crystal  space group  system  theory  remark  result
face-centered cubic Au(100)/cubic Fe(100)  -  -  ML-r2SCAN+rVV10  this method failed a lab check  work of separation 3.33 J/m²
Cd₃In₂O₄F₂  I4/mmm  -  ML-r²SCAN  -  hole mass 1.14 m_e
Nb6C5 on InAlAs2(110)  -  -  ML-r²SCAN  -  interface energy 1.30 J/m²
Cu3LuO6  R-3  (10-17) surface  ML-r²SCAN  -  adsorption energy of H2O by r2SCAN -0.97 eV
Ta  Im-3m  dilute Fe solute  ML-r²SCAN  -  heat of solution from its element 0.37 eV
ThRu₄B₄  I4₁/acd  -  ML-r²SCAN  -  resistivity at 300 K 127 μΩ cm
Sr₆PdBi₂  P-62m  Sr–Pd antisite pair, charge: 0  ML-r²SCAN  -  energy to exchange two nearby atoms 2.85 eV
Y₂Sn₂₀RuC₂₀O₁₅  P-1  -  ML-r2SCAN+rVV10  -  mean electron effective mass 0.66 electron masses
amorphous Si52Ni41Ti7 oxide  -  -  ML-r2SCAN+rVV10  a learned potential made the glass  density 3.19 g/cm³
glassy Hf-Se-Ge (34 at.% Se and 23 at.% Ge, balance Hf)  -  -  ML-r2SCAN with HSE06's shift  a learned potential made the glass; this method failed a lab check  predicted Tauc gap 2.23 eV
Cs₂Ca₅Pd₃Au₄  P1  -  ML-GGA-PBEsol  -  formation energy -0.52 eV per atom
amorphous As50La36Ti14 oxide  -  -  ML-r²SCAN  a learned potential made the glass  formation energy -2.75 eV/atom
InS₂  P1  antimony dopant on a sulfur site (Sb_S), in the growth limit that most favours this defect  ML-r2SCAN+rVV10 with HSE06 band edges  further charges may be stable  formation energy with Fermi level in mid gap 1.08 eV
Ca₆Ti₃ZnS₉O₄  Pc  -  ML-HSE  -  predicted band gap 2.73 eV
AgNbO₃ (111) surface  C2/c  -  ML-r²SCAN  -  ionization potential 6.53 eV
C49 ZrSi₂(001)/cubic SnTe(100)  -  -  ML-r2SCAN+rVV10  this method failed a lab check  work of separation 0.99 J/m²
Hf₂ScNi₃P₂  P4mm  -  ML-r2SCAN+D4  -  formation energy -1.03 eV per atom
glassy SrSiON (30.2 at.% Sr, 16.2 at.% Si, 35.4 at.% O and 18.2 at.% N)  -  -  ML-HSE  a learned potential made the glass  predicted gap with tail states 3.01 eV
MnPt₃Sb₈  R-3  -  ML-r²SCAN  -  plasma frequency 2.33 eV
glassy silicon yttrium aluminum oxide (Y/(Si+Y+Al) = 0.29, Al/(Si+Y+Al) = 0.26)  -  -  ML-r²SCAN  a learned potential made the glass  static dielectric constant 8.7
Sn₅O₈  P4₂/m  -  ML-r2SCANh  -  formation energy -1.65 eV per atom
Ba₃Ga₂Ge₃  Cmcm  -  ML-r²SCAN  -  shear modulus 23.4 GPa
Rb₂NaBP₂  C2/m  -  ML-r2SCAN+rVV10  -  shear modulus 9.1 GPa
Y₄Ni₆B₇Ru₂C₄  I-43m  -  ML-r²SCAN  -  predicted band gap 0.00 eV